Neural-network predictions for possibly hypothetical materials.

| formula | space group | system | theory | antisite pair formation energy (nearby sites) [eV] |
|---|---|---|---|---|
| LaRu₂Nb₂ | I4/mmm, tetragonal | Ru/Nb site exchange, charge: 0 | ML-r2SCAN | 1.25 |
| Pd₂AsTe | P6̄m2, hexagonal | Te/Pd site exchange, charge: 0 | ML-r2SCAN | 2.18 |
| SiMo₂O₈ | P3̄1c, trigonal | Si/Mo site exchange, charge: 0 | ML-r²SCAN+rVV10 | 2.45 |
| CsSrBiBr6 | P312 | Sr and Cs on each other's sites, charge: 0 | ML-r²SCAN+rVV10 | 0.81 |
| SeO2 | P41212 | O and Se on each other's sites, charge: 0 | ML-r2SCAN | 4.72 |
| magnesium scandium sulfide thiospinel | - | Mg/Sc site exchange, charge: 0 | ML-r2SCAN | 0.84 |
| RaMnAsF | P4/nmm | As and Mn on each other's sites, charge: 0 | ML-r2SCAN | 6.05 |
| CaTi₁₀Ni₁₁ | F222, orthorhombic | Ni/Ca site exchange, charge: 0 | ML-r2SCAN | 2.09 |